Machine-learning estimates, not calculations

crystal & case & functional & remark & transition level below conduction band (+1/0) [eV] \\
\hline
monoclinic HfO2 & nearest-neighbor pair of an extra, interstitial K atom and In at a Hf site & surrogate HSE06 & shallow levels aren't counted & 5.33 \\